Output of a DFT surrogate for possibly hypothetical materials (not simulated directly).

Q: What does ML-r²SCAN+U+rVV10 give for Cr2Ti2Li2O11 in P-3?
A: The predicted derivative of the band gap with respect to ln V is -0.07 eV.

Q: What does ML-r2SCAN give for wurtz-stannite CdLi2GeO4?
A: The predicted derivative of the band gap with respect to ln V is -2.47 eV.